Machine-learning estimates, not calculations

compound  functional  remark  result
hexagonal Tm(0001)/tetragonal Pt₂Si(101) interface  ML-r²SCAN+rVV10  -  work of separation per unit area 4.15 J m⁻²
Ru(0001)/4H-type SiC(11−20)  ML-r²SCAN+rVV10  this method failed its lab check  interface separation energy 4.11 J m⁻²
hexagonal Ti₂InN(0001)/hexagonal BN(0001) interface  ML-r²SCAN+rVV10  this method failed a lab check: work of separation  work of separation per unit area 0.96 J m⁻²
trigonal SiTe₂(10-10)/orthorhombic TaB(111) interface  ML-r²SCAN+rVV10  -  work of separation per unit area 2.35 J m⁻²
Cu₃Au(111)/YOF(0001)  ML-r²SCAN+rVV10  this method failed a lab check: a work of adhesion's change between two substrates  interface separation energy 0.42 J m⁻²
hexagonal HfB₂(10-11)/cubic ScPt₃(110) interface  ML-r²SCAN+rVV10  -  work of separation per unit area 4.53 J m⁻²
Pnma GeSe(100) on C2/c BiO2(111)  ML-r²SCAN+rVV10  -  work of separation per unit area 1.3 J m⁻²
orthorhombic NiSi(011)/hexagonal NbN(10-10) interface  ML-r²SCAN+rVV10  -  work of separation per unit area 2.04 J m⁻²
P21/m Ir4Si5(001) on R-3m RbHoS2(0001)  ML-r²SCAN+rVV10  this method failed a lab check: work of separation  work of separation per unit area 0.34 J m⁻²
Cu(001) on ThO2(111) (fluorite structure)  ML-r²SCAN+rVV10  this method failed a lab check: a work of adhesion's change between two substrates  interface separation energy 1 J m⁻²
orthorhombic CaNb₂O₆(100)/hexagonal GaN(11-20) interface  ML-r²SCAN+rVV10  -  work of separation per unit area 1 J m⁻²
I4/mcm Hf2Si(101) on Pmmn TaNi3(001)  ML-r²SCAN+rVV10  -  work of separation per unit area 4.41 J m⁻²
Sb(0001)/NiSi₂(111)  ML-r²SCAN+rVV10  this method has passed no lab check, and failed one on pairs that react  interface separation energy 0.66 J m⁻²
hexagonal AlB₂(10-11)/hexagonal Nd(0001) interface  ML-r²SCAN+rVV10  -  work of separation per unit area 2.81 J m⁻²
hexagonal Tm(10-11)/tetragonal V₃S(110) interface  ML-r²SCAN+rVV10  -  work of separation per unit area 2.91 J m⁻²
P6/mmm TiB2(0001) on I4mm BaSrTi2O6(100) [perovskite (110)]  ML-r²SCAN+rVV10  this method failed a lab check: work of separation  work of separation per unit area 2.86 J m⁻²
hexagonal MgB₂(10-11)/cubic RbH(100) interface  ML-r²SCAN+rVV10  this method failed a lab check: work of separation  work of separation per unit area 0.46 J m⁻²
cubic LaPb₃(100)/hexagonal ZrTe(10-10) interface  ML-r²SCAN+rVV10  -  work of separation per unit area 0.98 J m⁻²
cubic YPt₂(110)/rhombohedral NaLuS₂(10-14) interface  ML-r²SCAN+rVV10  this method failed a lab check: work of separation  work of separation per unit area 1.6 J m⁻²
Sb(0001) on PbWO4(101) (scheelite structure)  ML-r²SCAN+rVV10  this method failed a lab check: a work of adhesion's change between two substrates  interface separation energy 0.24 J m⁻²
trigonal Ni₂In₃(0001)/orthorhombic ZnGeN₂(010) interface  ML-r²SCAN+rVV10  this method failed a lab check: work of separation  work of separation per unit area 1.83 J m⁻²
trigonal BaMg₂P₂(0001)/rhombohedral SbI₃(0001) interface  ML-r²SCAN+rVV10  -  work of separation per unit area 0.44 J m⁻²
hexagonal Ti(0001)/cubic ThRh₃(111) interface  ML-r²SCAN+rVV10  -  work of separation per unit area 4.98 J m⁻²
P4/mcc NbTe4(111) on R-3c Al2O3(0001)  ML-r²SCAN+rVV10  this method failed a lab check: work of separation  work of separation per unit area 0.45 J m⁻²